Surrogate-model predictions

Crystal, Symmetry, System, Theory, Remark, Result
theta-Al2O3, C2/m, In on Al's site next to interstitial Ni, ML-estimated HSE06, shallow levels aren't counted, (3+/2+) thermodynamic transition level below the conduction band edge 6.37 eV
ordered Hf0.5Zr0.5O2, #7, "Mg at the Hf position paired with a Zr-on-Hf antisite (Mg(Hf)–Zr(Hf)), ordered alloy structure", ML-HSE06, -, binding energy of the complex (positive if bound) for Mg(Hf)[0] + Zr(Hf)[0] → (Mg(Hf)–Zr(Hf))[0] 0.22 eV
c-In2O3, -, Be at the In position paired with an interstitial F atom (Be(In)–F(i)), ML-HSE06, -, binding energy of the complex (positive if bound) for Fermi energy at the conduction band edge -0.22 eV
HfSiO4, #141, Cu at the Si position paired with Ti at the Si position (Cu(Si)–Ti(Si)), surrogate HSE06, shallow levels aren't counted, (2+/+) thermodynamic transition level above the valence band edge 0.03 eV
3C-SiC, -, Cl at the C position paired with N at the C position (Cl(C)–N(C)), ML-predicted HSE06, -, binding energy of the complex (positive if bound) for Cl(C)[+] + N(C)[+] + e⁻ → (Cl(C)–N(C))[+] 0.05 eV
zincblende BN, -, Cl at the N position paired with a N vacancy (Cl(N)–V(N)), surrogate HSE06, -, binding energy of the complex (positive if bound) for Cl(N)[2+] + V(N)[0] → (Cl(N)–V(N))[2+] 1.07 eV
low quartz (SiO2), -, F at the O position paired with a native O interstitial (F(O)–O(i)), surrogate HSE06, -, binding energy of the complex (positive if bound) for neutral defects 4.67 eV
monoclinic HfO2, #14, Si at the Hf position paired with an interstitial Ni atom (Si(Hf)–Ni(i)), ML-predicted HSE06, -, binding energy of the complex (positive if bound) for Fermi energy at the conduction band edge 0.89 eV
tetragonal SrTiO3, -, "vacancy-assisted diffusion of substitutional F on O sites, q = +1", surrogate r²SCAN, -, migration barrier 1.73 eV
ZnO, -, Ba at the Zn position paired with a native Zn interstitial (Ba(Zn)–Zn(i)), ML-estimated HSE06, -, binding energy of the complex (positive if bound) for Ba(Zn)[0] + Zn(i)[2+] → (Ba(Zn)–Zn(i))[2+] 0.39 eV
alpha-quartz GeO2, P3121, Si on Ge's site next to Y on Ge's site, estimated HSE06, -, binding energy of the complex (positive if bound) for Si(Ge)[0] + Y(Ge)[2+] → (Si(Ge)–Y(Ge))[2+] 0.49 eV
SnO2, P42/mnm, "Ge migration by the interstitial mechanism, rutile, charge 0", ML-predicted HSE06, -, migration barrier 0.8 eV
β-Ga2O3, C2/m, I on O's site next to P on O's site, ML-estimated HSE06, -, binding energy of the complex (positive if bound) for I(O)[+] + P(O)[-] → (I(O)–P(O))[0] 0.61 eV
tetragonal SnO, -, "W interstitial migration, q = +1", surrogate HSE06, -, migration barrier 1.18 eV
diamond cubic Si, Fd-3m, H on Si's site next to interstitial Mn, ML-estimated HSE06, -, binding energy of the complex (positive if bound) for H(Si)[-] + Mn(i)[0] → (H(Si)–Mn(i))[-] 1.66 eV
ZrO2, P42/nmc, "Sn migration by the vacancy mechanism, tetragonal, on Zr's site, paired with a vacancy of Zr, charge -4", surrogate r²SCAN, -, migration barrier 2.87 eV
cubic Sc2O3, -, Al at the Sc position paired with a Sc vacancy (Al(Sc)–V(Sc)), ML-predicted HSE06, shallow levels aren't counted, (0/3-) thermodynamic transition level above the valence band edge 1.85 eV
Si2N2O, Cmc21, C on N's site next to interstitial Cl, ML-HSE06, -, binding energy of the complex (positive if bound) for C(N)[0] + Cl(i)[0] → (C(N)–Cl(i))[0] 1.82 eV
GaAs, F-43m, "Ta migration by the interstitial mechanism, zinc-blende, charge +1", estimated HSE06, -, migration barrier 1.69 eV
fluorite-type CaF2, -, "Ge interstitial migration, q = -2", ML-predicted r²SCAN, -, migration barrier 1.1 eV
bcc Ta, -, F interstitial migration, ML-estimated r²SCAN, -, migration barrier 0.78 eV
ZnS, F-43m, "Mo migration by the interstitial mechanism, zinc-blende, charge +1", ML-estimated r²SCAN, -, migration barrier 1 eV
rhombohedral LaAlO3, -, Li at the La position paired with an interstitial H atom (Li(La)–H(i)), ML-estimated HSE06, shallow levels aren't counted, (-/3-) thermodynamic transition level below the conduction band edge 0.39 eV
AlN, -, Mn at the Al position paired with Sc at the Al position (Mn(Al)–Sc(Al)), estimated HSE06, shallow levels aren't counted, (+/0) thermodynamic transition level above the valence band edge 1.3 eV